Estimates for ideal, clean interfaces

surrogate r2SCAN+rVV10 gives I4/mcm KInTe2(211) on P63/mmc InSe(0001) an ideal work of separation (W_sep) of 0.21 J m-2.

surrogate r2SCAN+rVV10 gives MnPt(101) covered by Fe3C(110) an ideal work of separation (W_sep) of 3.58 J m-2.